Properties predicted by machine learning for possibly hypothetical materials (not simulated directly)

When face-centered cubic Pt (100) covered by hexagonal VP (10-10) is calculated with ML-r²SCAN+rVV10, the work function difference (film minus the substrate) is -0.93 eV.
When trigonal Ti2Rh3In (space group P-3m1) is calculated with ML-DFT (r2SCAN), the solar-weighted absorptance of an optically thick sample is 48.0 %.